Surrogate-model predictions

We ran ML-predicted HSE06 on interstitial O beside substitutional Sn on the C sublattice in 4H-SiC (remark: shallow levels aren't counted) and found that its E(+2/+1) − E_VBM is 0.74 eV.
We ran estimated HSE06 on one Ba atom in place of a host Hf atom directly beside interstitial Na in m-HfO2 (remark: shallow levels aren't counted) and found that its +1/-1 thermodynamic level (from VBM) is 1.39 eV.